Machine-learning estimates, not calculations

Zr_i diffusion in garnet YAG (space group Ia-3d) (charge state +4) was studied in ML-r2SCAN meta-GGA, where its migration barrier equals 1.73 eV.
Zr migration by the vacancy mechanism in TiN (space group Fm-3m) (rock-salt, on N's site, paired with a vacancy of N) was studied in ML-predicted r2SCAN meta-GGA, where its migration barrier equals 3.63 eV.
Au migration by the interstitial mechanism in Al2O3 (space group R-3c) (corundum, charge +2) was studied in surrogate r2SCAN meta-GGA, where its migration barrier equals 1.92 eV.
Within ML-estimated r2SCAN meta-GGA, Co_i diffusion in magnesium oxide (charge state +2) is found to have a migration barrier of 0.52 eV.
Within surrogate r2SCAN meta-GGA, La_i diffusion in zinc selenide (charge state +3) is found to have a migration barrier of 1.27 eV.
Fe_i diffusion in zircon-type hafnium silicate (space group I4_1/amd) (charge state +2) was studied in ML-estimated r2SCAN meta-GGA, where its migration barrier equals 0.56 eV.
Within surrogate r2SCAN meta-GGA, Sc migration by the interstitial mechanism in La2O3 (space group P-3m1) (hexagonal, charge +3) is found to have a migration barrier of 1.4 eV.
Vacancy-mediated sodium diffusion on the gallium sublattice in gallium nitride (charge state -5) was studied in estimated r2SCAN meta-GGA, where its migration barrier equals 2.24 eV.
Within ML-estimated HSE06 hybrid DFT, Nb_i diffusion in zircon-type ZrSiO4 (space group I4_1/amd) (charge state +2) is found to have a migration barrier of 0.55 eV.
Pd migration by the interstitial mechanism in YOF (space group R-3m) (rhombohedral, charge 0) was studied in surrogate r2SCAN meta-GGA, where its migration barrier equals 1.32 eV.
Vacancy-mediated arsenic diffusion on the silicon sublattice in 3C-silicon carbide (space group F-43m) (charge state -1) was studied in ML-r2SCAN meta-GGA, where its migration barrier equals 3.92 eV.
Within ML-estimated r2SCAN meta-GGA, W_i diffusion in rhombohedral lithium tantalate (space group R3c) (charge state 0) is found to have a migration barrier of 1.72 eV.